Estimates for ideal, clean interfaces

C2/m Ni3Sn4(100) on I41/a SrMoO4(001) by ML-estimated r2SCAN+rVV10 (remark: this method failed a lab check: work of separation) → interfacial work of separation 0.82 J m-2
Fe3Al2Si4(010)/Pt2Si(101) by ML-estimated r2SCAN+rVV10 → interfacial work of separation 3.02 J m-2
Pd(111)/Ni3Se2(01-12) by ML-estimated r2SCAN+rVV10 → interfacial work of separation 2.05 J m-2
P-3m1 CaMg2As2(10-11) on P63mc InN(11-20) by ML-estimated r2SCAN+rVV10 → interfacial work of separation 1.45 J m-2
P63/mmc AuSn(0001) on Fm-3m Cs2TeCl6(111) by ML-estimated r2SCAN+rVV10 (remark: this method failed a lab check: work of separation) → interfacial work of separation 0.3 J m-2
Ta2Te3(20-1)/hexagonal GaN(11-20) by ML-estimated r2SCAN+rVV10 (remark: this method failed a lab check: work of separation) → interfacial work of separation 0.35 J m-2
WSi2(101)/CuAl(11-2) by ML-estimated r2SCAN+rVV10 → interfacial work of separation 2.92 J m-2
Pd(001)/V-terminated V2AlC(0001) interface by ML-estimated r2SCAN+rVV10 (remark: this method has passed no lab check, and failed one on pairs that react) → interfacial work of separation 5.22 J m-2
DyNiSb(110)/SiC(110) (F-43m) by ML-estimated r2SCAN+rVV10 → interfacial work of separation 2.64 J m-2
hexagonal NbN(10-10)/LiI(100) by ML-estimated r2SCAN+rVV10 (remark: this method failed a lab check: work of separation) → interfacial work of separation 0.39 J m-2
TiSi2(010) (Cmcm)/TaON(100) by ML-estimated r2SCAN+rVV10 (remark: this method failed a lab check: work of separation) → interfacial work of separation 2.25 J m-2
P4/nmm CuMnAs(001) on I4/m Ba2CaWO6(110) by ML-estimated r2SCAN+rVV10 (remark: this method failed a lab check: work of separation) → interfacial work of separation 1.17 J m-2
Pm-3m Fe4N(110) on I41/amd HfSiO4(101) by ML-estimated r2SCAN+rVV10 (remark: this method failed a lab check: work of separation) → interfacial work of separation 2.27 J m-2
P4/mbm Hf3Ge2(100) on P4/mmm FePd(001) by ML-estimated r2SCAN+rVV10 → interfacial work of separation 4.61 J m-2
Pmn21 Cu2CdSiS4(010) on R-3m Sb2Te2Se(0001) by ML-estimated r2SCAN+rVV10 → interfacial work of separation 0.28 J m-2
Fm-3m HoTe(100) on R-3c AlF3(01-12) by ML-estimated r2SCAN+rVV10 (remark: this method failed a lab check: work of separation) → interfacial work of separation 0.71 J m-2